Properties predicted by machine learning for known or invented materials (not calculations)

With ML-r²SCAN + spin-orbit coupling, we obtain for GaPbF7 [Imma, No. 74] a conduction-band spin splitting Δ_c of 0.0 meV.
With ML-r²SCAN + spin-orbit coupling, we obtain for C10H10N4PtS4 [P-1, No. 2] a conduction-band spin splitting Δ_c of 0.0 meV.
Calculations on AlGePo [R-3m, No. 166] with ML-r²SCAN + spin-orbit coupling yield a conduction-band spin splitting Δ_c of 0.0 meV.
Calculations on PbNb2Na3KCl8 [P312, No. 149] with ML-r²SCAN + spin-orbit coupling yield a conduction-band spin splitting Δ_c of 18.4 meV.
Calculations on Tl3Sb2Br9 [P-3m1] with ML-r²SCAN + spin-orbit coupling yield a conduction-band spin splitting Δ_c of 0.0 meV.
Calculations on Sr3Nb2Ga4O12 [P21] with ML-r²SCAN + spin-orbit coupling yield a conduction-band spin splitting Δ_c of 0.1 meV.
Calculations on beryllium iodide (BeI2) [Ibam, No. 72] with ML-r²SCAN + spin-orbit coupling yield a conduction-band spin splitting Δ_c of 0.0 meV.
With ML-r²SCAN + spin-orbit coupling, we obtain for HgAg2TeBr2 [Cmc2_1, No. 36] a conduction-band spin splitting Δ_c of 0.4 meV.
With ML-r²SCAN + spin-orbit coupling, we obtain for Ge10F16Te4Se3 [P2_1, No. 4] a conduction-band spin splitting Δ_c of 1.2 meV.
With ML-r²SCAN + spin-orbit coupling, we obtain for InKCs2F6 [P-31c, No. 163] a conduction-band spin splitting Δ_c of 0.0 meV.
With ML-r²SCAN + spin-orbit coupling, we obtain for Nb2AgLaO7 [I-4m2, No. 119] a conduction-band spin splitting Δ_c of 0.0 meV.
With ML-r²SCAN + spin-orbit coupling, we obtain for C15H17N3Te3S [P-1] a conduction-band spin splitting Δ_c of 0.0 meV.
Calculations on Ba2RbI5 [P2_1/c, No. 14] with ML-r²SCAN + spin-orbit coupling yield a conduction-band spin splitting Δ_c of 0.0 meV.
With ML-r²SCAN + spin-orbit coupling, we obtain for BeZnLiH5 [C2/c, No. 15] a conduction-band spin splitting Δ_c of 0.0 meV.
Calculations on MoLiCsS4 [P2_1/m, No. 11] with ML-r²SCAN + spin-orbit coupling yield a conduction-band spin splitting Δ_c of 0.0 meV.
With ML-r²SCAN + spin-orbit coupling, we obtain for Be2PbCeO6 [R-3] a conduction-band spin splitting Δ_c of 0.0 meV.